amorphous Hf0.86W0.08Zr0.06O1.436N0.429 was studied in ML-r²SCAN with HSE06's shift (remark: a learned potential made the glass; this method failed a lab check), where its predicted Tauc gap energy E_T equals 3.53 eV. Within ML-r²SCAN+rVV10, the neutral Cu vacancy in Cu2 K2 S10 Sn1 Zr1 in Cmc21 (Cu-rich limit) is found to have an E_f of 1.37 eV. Sc in contact with InAs(110) was studied in ML-r²SCAN, where its γ_int equals -3.10 J/m^2. Within ML-r²SCAN, Mo3S4 in contact with H-terminated diamond(111) is found to have a γ_int of 0.01 J/m^2.